# Surrogate-model predictions for materials that may not exist

We ran ML-r²SCAN on Ni2Si2AsP3 [No. 4] and found that its largest phonon DOS gap is 25 1/cm. We ran ML-r²SCAN on Dy2Ag3Ga [No. 25] and found that its absorptive part of the interband relative permittivity at 5 eV is 6.4. When BaMg3Sb20 [No. 11] is calculated with ML-r²SCAN, the vt is 1.8 km s⁻¹. We ran ML-r²SCAN on Sc12Co6Ag [No. 204] and found that its mean-field ordering temperature is 167 K. When ScCoBr6 [No. 5] is calculated with ML-r2SCAN+U+rVV10 shifted to the HSE06 gap, the RI at 589 nm is 2.4. We ran ML-r²SCAN on BaAu [No. 221] and found that its bulk/shear modulus ratio is 2.3. We ran ML-HSE on K2MoO4 [C2/m] and found that its predicted band gap with SOC is 6.0 eV. We ran ML-HSE06+SOC on In0.5625Ga0.4375As0.25Sb0.75/Al0.6875Ga0.3125As0.3125Sb0.6875 on GaSb(001) and found that its predicted band gap Eg of In0.5625Ga0.4375As0.25Sb0.75 is 0.21 eV. When Hf2YTi3N6 [No. 12] is calculated with ML-r²SCAN, the plasmonic quality factor −ε1/ε2 at 633 nm is 2.5. We ran ML-r²SCAN on Sr8H2As4O [No. 139] and found that its mh (∥ ab) is 0.7 mₑ. When Fe7Co13Ni30Pt7 [No. 47] is calculated with ML-r²SCAN, the Young's modulus is 249 GPa. When Sb2Te3As6S9 [No. 2] is calculated with ML-r2SCAN+rVV10 and r2SCAN, the electron polaron effective mass is 0.6 mₑ. We ran ML-r2SCAN+rVV10 shifted to the HSE06 gap on ZnGe [Pbca] and found that its index of refraction along c at a wavelength of 589 nm is 5.5. We ran ML-r²SCAN on Sr3Sc4TiIn9Cu3 [No. 123] and found that its bulk/shear modulus ratio is 1.8. When MoPtCa4 [No. 191] is calculated with ML-r²SCAN, the fraction of daylight transmitted by a 10-nm-thick film is 40 %. We ran ML-r2SCAN shifted to the HSE06 gap+SOC on K2PbCdBr6 [R3] and found that its birefringence in the long-wavelength limit is 0.018.